Learned estimates of DFT results for real and hypothetical materials (not first-principles results)

When AlPd12Cr3 (space group No. 123) is calculated with ML-r2SCAN, the rigidity modulus is 58 GPa.